# A fitted model's guesses for real and hypothetical materials (not calculations)

InSiTe3 (C2/m), selenium at the tellurium position / ML-r2SCAN+rVV10 with HSE06 band edges (remark: further charges may be stable) / transition level above valence band (+1/0) 0.01 eV
BiCuS2 (Pnma), Ni on Cu's site / ML-r2SCAN+rVV10 with HSE06 band edges (remark: further charges may be stable) / transition level above valence band (+1/0) 0.63 eV
CaB4S7 (Pmn21), fluorine at the sulfur position / ML-r2SCAN with HSE06 band edges (remark: further charges may be stable) / transition level above valence band (+1/0) 2.81 eV
CsCrO2(SeO3)F (Pbca), native fluorine interstitial / ML-r2SCAN with HSE06 band edges (remark: further charges may be stable) / transition level above valence band (+1/0) 1.72 eV